At the ML-r2SCAN+rVV10 level, amorphous In54Si18P15Hf13 oxide (remark: a learned potential made the glass) shows an energy of formation ΔE_f of -2.42 eV/atom.
At the ML-DFT (r2SCAN) level, a dilute W solute in Ir (iridium) (space group Im-3m) shows an enthalpy of solution from the pure element of -1.22 eV.
According to ML-DFT (r2SCAN), K2CdGeH(OH)O3 (space group P-1) has a B_0 of 34.3 GPa.
At the ML-r2SCAN, quasi-harmonic to first order level, Ti4In (space group I4/m) shows a r2SCAN-calculated average linear thermal expansivity at T = 300 K of 9.3 10⁻⁶/K.
At the ML-r2SCAN+rVV10 with HSE06 band edges level, P42/mnm RuO2(110) on Ia-3 La2O3(110) (remark: this method failed a lab check) shows an electron Schottky barrier of 3.09 eV.
At the ML-DFT (r2SCAN) level, La3(BO3)Se3 (space group P-1) (300 K) shows a lattice thermal conductivity without isotope scattering of 2.07 W m-1 K-1.
At the ML-r2SCAN+U and HSE06 level, Mg2VO3 (space group Immm) shows an ε_inf of 3.62.
At the ML-r2SCAN+U+rVV10 level, the (010) surface of FePO4 (space group Pnma) shows an IP of 8.34 eV.
At the ML-HSE06+SOC level, the junction between Si1−xGex (x = 0.375) and InxAl1−xAs (x = 0.3125), (001) orientation, at the in-plane lattice constant of InP (remark: this method failed a lab check) shows a CBO (In0.3125Al0.6875As relative to Si0.625Ge0.375) of 0.74 eV.
At the ML-DFT (r2SCAN) level, the (0001) surface of NaMn3Ni4N7 (space group R-3m) shows a surface formation energy of 0.91 J m-2.
At the ML-DFT (r2SCAN) level, AuCu deposited on InAlP2 (001) shows an energy per unit interface area of 0.66 J m-2.
At the ML-r2SCAN+rVV10 level, AlB2-type YSi2 (10-11) deposited on LiPb (11-20) (remark: this method failed a lab check) shows a separation work of 1.02 J m-2.